amorphous Co34P41N25 by ML-r²SCAN (remark: a learned potential made the glass; the modulus is about 15% above a fully relaxed glass's) → tensile modulus 136 GPa
Be6SiO8 [I-42m] by ML-r2SCAN, quasi-harmonic to first order → α_V/3 at 300 K (r2SCAN) 4.6 10⁻⁶/K
SrAg2SiS4 [I222], B substituting for Si (B_Si) by ML-HSE06 (remark: further charges may be stable) → E(0/-) - E_VBM 0.00 eV
Ba2CaZnAg [Cmcm], Ba–Ag exchange defect, charge: 0 by ML-r²SCAN → total energy change on exchanging the positions of two nearby atoms 1.52 eV